Learned estimates of DFT results for possibly hypothetical materials (not first-principles results):

ML-r²SCAN+rVV10 with HSE06 band edges run on tetragonal CdSiAs2(110)/orthorhombic Si2N2O(110) heterostructure finished: valence offset (film less substrate) = 2.14 eV
ML-r²SCAN+rVV10 run on Y2S2O9 (C2), neutral O vacancy, O-rich finished: defect formation energy = 2.79 eV
an ML model of a dielectric-dependent hybrid with spin–orbit coupling run on KTaO3–KSb0.75Ta0.25O3 heterointerface, coherently strained to (001)-oriented NdScO3 (remark: this method failed a lab check) finished: hole barrier from the first layer into the second = 0.21 eV
ML-r2SCAN run on SrVPPdO8 (P-1), (100) surface finished: ionization energy = 7.19 eV